A fitted model's guesses for possibly hypothetical materials (not simulated directly):

Compound	Space group	Functional	Remark	Result
(100)-oriented cubic Y2ZnIn surface	Fm-3m	ML-RPBE	-	RPBE Ead(CO) -1.8 eV
(20-5)-oriented monoclinic NbCo2CdP3 surface	P2_1/m	ML-r2SCAN	-	CO adsorption energy using the regularized-restored SCAN (r²SCAN) functional -1.7 eV
amorphous Ge31Se26Te29S14	-	an ML model of a learned potential	-	density 4.4 g/cm³
double-layer Cr2Si2O5(OH)4	-	ML-r2SCAN+rVV10	this method failed a lab check	energy per unit area required to separate the layers 0.51 J m⁻²
Ba6IrP2	P4/mmm	ML-r2SCAN+rVV10	-	estimated bandgap energy 0.0 eV
rhombohedral Sc4C2Bi	R-3m	ML-r2SCAN	-	shear modulus 44 GPa
monoclinic C6H12N2S2	P2_1/c	ML-r2SCAN	-	formation enthalpy -0.1 eV atom⁻¹
(112)-oriented tetragonal Ba2Ca12Al7Cu11 surface	P-4m2	ML-RPBE	-	ΔE_N (RPBE) -1.2 eV